Surrogate-model predictions (not first-principles results).

Calculations on a gallium atom occupying a tin lattice site in Ti₂SnO₆ in P3̄1m, trigonal with an ML model of the study of a defect (r2SCAN, against HSE06's band edges) (remark: further charges may be stable) yield a defect formation energy (DFE) with E_F at the center of the band gap, under defect-favoring growth conditions of 0.99 eV.
Calculations on the (102) facet of Zr₂Al₅ZnRh₂ in P2₁, monoclinic with ML-r2SCAN yield a WF of 4.17 eV.
Calculations on the (0001) surface of LiCaRhF6 in P-31c with ML-r2SCAN yield an ionisation energy of 6.42 eV.
With ML-r2SCAN, we obtain for YZn on Ge(001) a specific interfacial energy of -1.06 J/m^2.
Calculations on Rb2MgMnCl6 in R3 with ML-r2SCAN+U yield a m_h* of 7.5 m_e.
Calculations on In4Ga5 in I4/mmm with ML-HSE06 yield a predicted electronic band gap of 0.00 eV.
Calculations on a neutral silicon monovacancy in ZrSi in Pnma, orthorhombic (Si-rich chemical potentials) with ML-r2SCAN yield a formation enthalpy of 2.99 eV.
Calculations on LaY₃Fe₄Ni₄Ge₈ in I4̄m2, tetragonal with ML-r2SCAN yield an enthalpy of formation of -0.55 eV atom⁻¹.
Calculations on AuSb2 on H-terminated diamond(111) with ML-r2SCAN with HSE06 band edges (remark: this method failed a lab check) yield an n-type Schottky barrier height of 4.87 eV.
With ML-r2SCAN, we obtain for a neutral oxygen monovacancy in K₃YSi₂O₇ in P6₃/mmc, hexagonal (O-rich chemical potentials) a formation enthalpy of 6.18 eV.
With ML-HSE06, we obtain for Ra2YO3Cl in P4/nmm an enthalpy of formation of -3.00 eV atom⁻¹.
With ML-r2SCAN, we obtain for Mg3In4Ga2 in C2/c an enthalpy of formation of -0.03 eV atom⁻¹.
With ML-r2SCAN, we obtain for Al₂VCr₄Mo₈O₂₃ in P3̄, trigonal an electronic contribution to the dielectric constant from r2SCAN of 6.75.
With ML-r2SCAN+rVV10, we obtain for an AgMg (110) coating on VSi-terminated V₃Si (001) (remark: this method failed a lab check) a work of separation (WoS) of 2.57 J/m^2.
Calculations on Li₄WO₅ in Cc, monoclinic with ML-r2SCAN+U yield a predicted electronic band gap of 3.96 eV.
With ML-r2SCAN, we obtain for the SiGe (100)–VNi₂Ga interface a specific interfacial energy of 0.37 J/m^2.